Estimates for ideal, clean interfaces

estimated r2SCAN+rVV10 run on K2NiF4-type Ba2ZrS4(001) with a cubic PtSn2(110) overlayer (remark: this method failed a lab check: work of separation) finished: ideal work of separation (W_sep) = 0.58 J/m²
estimated r2SCAN+rVV10 run on lead(111)/zinc tungstate (010) (remark: this method failed a lab check: a work of adhesion's change between two substrates) finished: separation work = 0.47 J/m²
estimated r2SCAN+rVV10 run on cubic barium sulfide (100) with a tetragonal rubidium azide (001) overlayer finished: ideal work of separation (W_sep) = 0.44 J/m²
estimated r2SCAN+rVV10 run on monoclinic hafnium oxide (10-1) with an orthorhombic chromium monoboride (111) overlayer (remark: this method failed a lab check: work of separation) finished: ideal work of separation (W_sep) = 1.9 J/m²
estimated r2SCAN+rVV10 run on orthorhombic Ag2GeS3(010) with a tetragonal tin(100) overlayer (remark: this method failed a lab check: work of separation) finished: ideal work of separation (W_sep) = 0.75 J/m²
estimated r2SCAN+rVV10 run on hexagonal tungsten diboride (0001) with a hexagonal niobium gallium carbide (0001) overlayer finished: ideal work of separation (W_sep) = 6.45 J/m²
estimated r2SCAN+rVV10 run on Im-3m Cs(100) on P-4m2 InGaSb2(112) [zincblende (110)] (remark: this method failed a lab check: work of separation) finished: ideal work of separation (W_sep) = 0.88 J/m²
estimated r2SCAN+rVV10 run on trigonal hafnium ditelluride (0001) with a tetragonal Zr5Te4(100) overlayer finished: ideal work of separation (W_sep) = 0.3 J/m²
estimated r2SCAN+rVV10 run on Fm-3m Ir(111) on P-3m1 CaMg2Bi2(0001) (remark: this method failed a lab check: work of separation) finished: ideal work of separation (W_sep) = 2.2 J/m²
estimated r2SCAN+rVV10 run on tetragonal zirconium trialuminide (001) with a rutile-type iridium oxide (110) overlayer finished: ideal work of separation (W_sep) = 4.18 J/m²
estimated r2SCAN+rVV10 run on cubic sodium chloride (100) with a tin selenide (010) (Cmcm) overlayer finished: ideal work of separation (W_sep) = 0.26 J/m²
estimated r2SCAN+rVV10 run on Fm-3m KI(100) on Pnma Sb2S3(100) finished: ideal work of separation (W_sep) = 0.21 J/m²
estimated r2SCAN+rVV10 run on tetragonal calcium molybdate (101) with a C49 hafnium digermanide (010) overlayer (remark: this method failed a lab check: work of separation) finished: ideal work of separation (W_sep) = 0.94 J/m²
estimated r2SCAN+rVV10 run on Pmmn Cu3Ge(100) on Fddd Ag2SeO4(001) (remark: this method failed a lab check: work of separation) finished: ideal work of separation (W_sep) = 1.19 J/m²
estimated r2SCAN+rVV10 run on NiAl(110) on Mo2N(101) (anti-anatase structure) (remark: this method has passed no lab check, and failed one on pairs that react) finished: separation work = 2.99 J/m²
estimated r2SCAN+rVV10 run on tetragonal TiGa3(112) with a NaCl-type mercury polonide (110) overlayer finished: ideal work of separation (W_sep) = 1.42 J/m²
estimated r2SCAN+rVV10 run on CrB-type nickel monoboride (111) with a tetragonal molybdenum disilicide (110) overlayer finished: ideal work of separation (W_sep) = 3.17 J/m²
estimated r2SCAN+rVV10 run on trigonal samarium oxysulfide (0001) with a full-Heusler Co2FeSi(111) overlayer (remark: this method failed a lab check: work of separation) finished: ideal work of separation (W_sep) = 2.62 J/m²
estimated r2SCAN+rVV10 run on rhombohedral thallium bismuth sulfide (10-11) with an orthorhombic vanadium monoboride (010) overlayer (remark: this method failed a lab check: work of separation) finished: ideal work of separation (W_sep) = 2.34 J/m²
estimated r2SCAN+rVV10 run on rhombohedral barium hexafluorostannate (11-20) with a MAX-phase Zr2InN(0001) overlayer (remark: this method failed a lab check: work of separation) finished: ideal work of separation (W_sep) = 3.16 J/m²
estimated r2SCAN+rVV10 run on hexagonal molybdenum diselenide (0001) with a hexagonal carbon(0001) overlayer (remark: this method failed a lab check: work of separation) finished: ideal work of separation (W_sep) = 0.37 J/m²
estimated r2SCAN+rVV10 run on P-421c Pd4S(100) on Pnma Ni2Si(001) finished: ideal work of separation (W_sep) = 4.21 J/m²
estimated r2SCAN+rVV10 run on gallium selenide (0001) (P6_3/mmc) with a trigonal platinum diselenide (0001) overlayer (remark: this method failed a lab check: work of separation) finished: ideal work of separation (W_sep) = 0.33 J/m²
estimated r2SCAN+rVV10 run on P21/c SrBiO3(10-1) on P42/mnm GeO2(110) finished: ideal work of separation (W_sep) = 2.02 J/m²
estimated r2SCAN+rVV10 run on P63/mmc Ti(10-11) on Fm-3m CaF2(111) (remark: this method failed a lab check: work of separation) finished: ideal work of separation (W_sep) = 0.94 J/m²
estimated r2SCAN+rVV10 run on osmium(0001)/platinum silicide (111) (remark: this method has passed no lab check, and failed one on pairs that react) finished: separation work = 3.75 J/m²
estimated r2SCAN+rVV10 run on Pm-3m BaMoO3(110) on Fm-3m NaH(100) (remark: this method failed a lab check: work of separation) finished: ideal work of separation (W_sep) = 0.98 J/m²
estimated r2SCAN+rVV10 run on tetragonal tantalum dioxide (100) with an orthorhombic copper germanium telluride (121) overlayer finished: ideal work of separation (W_sep) = 0.92 J/m²
estimated r2SCAN+rVV10 run on orthorhombic nickel monosilicide (001) with a monoclinic tantalum trisulfide (10-1) overlayer finished: ideal work of separation (W_sep) = 1.17 J/m²
estimated r2SCAN+rVV10 run on orthorhombic Gd3GaO6(110) with a tantalum nitride (10-10) (P-62m) overlayer (remark: this method failed a lab check: work of separation) finished: ideal work of separation (W_sep) = 2.52 J/m²
estimated r2SCAN+rVV10 run on P63/mcm Ti5Si3(10-10) on P-3m1 Zr5Te6(11-20) finished: ideal work of separation (W_sep) = 2.86 J/m²
estimated r2SCAN+rVV10 run on tetragonal dimolybdenum nitride (001) with an orthorhombic yttrium monosilicide (001) overlayer finished: ideal work of separation (W_sep) = 2.46 J/m²